These calculated values have been blurred a little, so none is exact

InGaZnO4 (space group P2/m), nearest-neighbour configuration of the Hf_In substitutional defect and the V_Zn defect, an ordered alloy
functional: approximate HSE06
remark: the host may rearrange around Hf_In–v_Zn(+2); a lower state of Hf_In–v_Zn(+2) may be missing; the host may rearrange around Hf_In–v_Zn(+1)
location of ε(+2/+1) above the valence band edge: 0.35 eV

alpha-Al2O3, 1NN complex of F substituting for O with one C atom in place of a host Al atom
functional: approximate HSE06
remark: C_Al–F_O can rearrange into a lower defect
+1/0 ionization level above the VBM: 4.58 eV

HfO2 (space group Pca21), nearest-neighbor pair of nitrogen substituting for oxygen and carbon in place of one oxygen atom
functional: approximate HSE06
remark: C_O–N_O(+5) may not be converged
ε(+5/+3) above the valence band maximum: 2.17 eV

wurtzite ZnO (space group P63mc), F in place of one O atom paired with a vacant Zn site
functional: approximate HSE06
thermodynamic charge transition level (+1/0) from the valence band: 0.7 eV